# Approximate values from a learned model for materials that may not exist (not calculations)

rhombohedral Au1 Pt1 (R-3m), (10-17) surface plane
functional: ML-r2SCAN
work function φ: 5.46 eV

Fe3Ti/amorphous SiO2
functional: ML-r2SCAN
remark: a learned potential made the glass
unrelaxed work of separation: 2.28 J/m²